Estimates for ideal, clean interfaces

Compound; Method; Interfacial work of separation [J/m²]
hexagonal Ti5Si3 (0001)/fcc Cu (110) interface; surrogate r2SCAN+rVV10; 3.74